Rough figures, taken from calculations and perturbed at random.

Question: For migration of the Sc_La–V_La pair in lanthanum oxide (P-3m1, No. 164, hexagonal, charge state -3), what is the highest saddle-point energy for solute jumps in approximate DFT (r2SCAN)? Answer: about 1.96 eV.
Our approximate DFT (r2SCAN) estimate of the highest saddle-point energy for solute jumps for migration of the W_Co–V_Co pair in cobalt (P63/mmc, No. 194, hcp) is 0.9 eV.
At the approximate DFT (r2SCAN) level, the highest saddle-point energy for solute jumps for migration of the Mg_Mo–V_Mo pair in molybdenum (Im-3m, No. 229, bcc) is 0.78 eV.
Result for migration of the Sr_Zr–V_Zr pair in zirconia (P21/c, No. 14, monoclinic, charge state -6) (remark: The guest and the vacancy have formal charges of one sign, so they may repel, and be kept together only by the definition), approximate hybrid DFT (HSE06) level, highest saddle-point energy for solute jumps: about 2.66 eV.
Note on migration of the Cl_O–V_O pair in magnesium oxide (Fm-3m, No. 225, rock-salt, charge state +1) (remark: At the highest saddle the closed shell isn't the lowest electronic state): highest saddle-point energy for solute jumps with approximate DFT (r2SCAN) is about 4.29 eV.
Approximate DFT (r2SCAN) predicts the highest saddle-point energy for solute jumps for migration of the Ga_B–V_B pair in boron arsenide (F-43m, No. 216, zinc-blende, charge state -3) (remark: The r2SCAN search in 216 sites also met a path whose top is at only about 3.4 eV) to be about 1.98 eV.
Here the highest saddle-point energy for solute jumps for migration of the S_O–V_O pair in germanium dioxide (P3121, No. 152, α-quartz, charge state +2) is given by approximate DFT (r2SCAN) as 2.38 eV.
The approximate hybrid DFT (HSE06) number for the highest saddle-point energy for solute jumps of migration of the W_Hf–V_Hf pair in hafnium oxide (Pca21, No. 29, polar orthorhombic, charge state -2) is about 2.43 eV.
As for migration of the Te_As–V_As pair in gallium arsenide (F-43m, No. 216, zinc-blende, charge state -2), the highest saddle-point energy for solute jumps with approximate DFT (r2SCAN) comes out at 2.94 eV.
Note that the approximate hybrid DFT (HSE06) highest saddle-point energy for solute jumps for Ta migration by the vacancy mechanism in GeO2 (P42/mnm, rutile, on Ge's site, paired with a vacancy of Ge, charge -3) is 3.25 eV.
Modelling migration of the S_As–V_As pair in aluminum arsenide (F-43m, No. 216, zinc-blende, charge state +2) (remark: The guest and the vacancy have formal charges of one sign, so they may repel, and be kept together only by the definition) with approximate DFT (r2SCAN), one finds that the highest saddle-point energy for solute jumps is about 2.54 eV.
[approximate hybrid DFT (HSE06)] The highest saddle-point energy for solute jumps for S migration by the vacancy mechanism in GaAs (F-43m, zinc-blende, on As's site, paired with a vacancy of As, charge +2) (remark: The guest and the vacancy have formal charges of one sign, so they may repel, and be kept together only by the definition) is 1.53 eV.
Within approximate DFT (r2SCAN), the highest saddle-point energy for solute jumps for migration of the Sn_Ge–V_Ge pair in germanium dioxide (P42/mnm, No. 136, rutile, charge state -4) comes to about 2.17 eV.
Evaluating the highest saddle-point energy for solute jumps for migration of the Mg_Al–V_Al pair in aluminum arsenide (F-43m, No. 216, zinc-blende, charge state -4) (remark: The guest and the vacancy have formal charges of one sign, so they may repel, and be kept together only by the definition; In r2SCAN a form with the empty site further from the guest, or the host further rearranged, lies up to 0.3 eV below the lowest compact form; The r2SCAN search in 216 sites also met a path whose top is at only about 1.5 eV) with approximate hybrid DFT (HSE06) gives 1.1 eV.
